These calculated values have been blurred a little, so none is exact.

Result for N in place of As at the interface of Al0.25Ga0.75As on GaAs(001) (0.78×10¹⁴ per cm²), approximate r2SCAN level, segregation energy (from the interior of Al0.25Ga0.75As): about -0.02 eV.
The approximate r2SCAN prediction for the segregation energy (from the interior of Si0.75Ge0.25) of an interfacial In_Ge or In_Si defect in the Si0.75Ge0.25/Si(110) heterostructure (impurity sheet density 0.6×10¹⁴ cm⁻²) (remark: the alloy is an ordered stand-in) is about 0.0 eV.
Note on an interfacial Ga_Ge or Ga_Si defect in the Si0.5Ge0.5/Si(110) heterostructure (impurity sheet density 0.6×10¹⁴ cm⁻²) (remark: the alloy is an ordered stand-in): segregation energy (from the interior of Si) with approximate r2SCAN is about -0.21 eV.
In the case of Fe substituting for Al or Ga at the AlN/GaN(0001) interface (impurity sheet density 2.85×10¹⁴ cm⁻²), the segregation energy (from the interior of GaN) from approximate r2SCAN is about -0.06 eV.
With the approximate r2SCAN functional, the segregation energy (from the interior of Si) for an interfacial Bi_Ge or Bi_Si defect in the Si0.5Ge0.5/Si(110) heterostructure (impurity sheet density 0.6×10¹⁴ cm⁻²) (remark: the alloy is an ordered stand-in) works out to about -0.03 eV.
For reference, the approximate r2SCAN segregation energy (from the interior of Si0.5Ge0.5) for the chlorine interstitial defect at the interface formed by Si0.5Ge0.5 on the (001) face of silicon (impurity sheet density 1.69×10¹⁴ cm⁻²) (remark: the alloy is an ordered stand-in) is -0.04 eV.
The segregation energy (from the interior of Al0.25Ga0.75As) obtained with approximate r2SCAN for Sb in place of As at the interface of Al0.25Ga0.75As on GaAs(001) (1.56×10¹⁴ per cm²) is -0.1 eV.
The value we adopt for the approximate HSE06 segregation energy (from the interior of In0.5Al0.5As) of substitutional Sc on the Al, Ga or In site at the In0.5Al0.5As/In0.5Ga0.5As(001) heterointerface (impurity sheet density 1.44×10¹⁴ cm⁻²) is -0.06 eV.
